The following values are all machine-learning estimates of the named functional's results, rather than calculations or measurements. Some random noise has been added.

The ML-r2SCAN meta-GGA data give the relaxed adhesion energy (work per area to split the interface, minimized over which surface keeps the impurity) for an interface holding B impurities at 1.1e15 cm⁻² between Ir(111) and Ru-terminated RuSi(111) (caesium chloride structure) (remark: not checked against measurements) as 4.1 J m⁻².
Q: What is the ML-r²SCAN+rVV10 impurity-modified work of separation for the Pd(001)-on-HfO2(111) (baddeleyite structure) interface carrying an amount of S equivalent to 1 ML (remark: this method failed a lab check: a work of adhesion's change between two substrates)? A: 0.5 J m⁻².
In the ML-r2SCAN meta-GGA description of YTaO4(010) (M′-fergusonite structure) covered first with 13.0 atoms of Cl per square nanometre and then with Pd(001) (remark: not checked against measurements), the separation energy per unit area (after relaxation, impurity kept on the side that minimizes the energy) is 0.0 J m⁻².
According to ML-r²SCAN+rVV10, the separation energy per unit area (after relaxation, impurity kept on the side that minimizes the energy) for an overlayer of Re(0001) on WO3(010) (monoclinic tungsten trioxide structure) with a sheet density of 9.0e14 Al atoms per cm² at the buried interface (remark: this method failed a lab check: a work of adhesion's change between two substrates) equals about 1.8 J m⁻².
For B-terminated TiB2(0001) (aluminium diboride structure) covered first with 0.56 ML of N and then with Ir(111) (remark: not checked against measurements), we find the ML-r2SCAN meta-GGA work of adhesion (energy per area to part the interface into relaxed surfaces, leaving the impurity where the energy is lower) to be 1.2 J m⁻².
Question: For ZrN(001) (rock salt structure) coated with Sn(100), with 1.9 atoms of Cl per square nanometre at the boundary (remark: this method has passed no lab check, and failed one on pairs that react), what is the relaxed work of separation (impurity left on the energetically preferred surface) in ML-r²SCAN+rVV10? Answer: about 0.7 J m⁻².
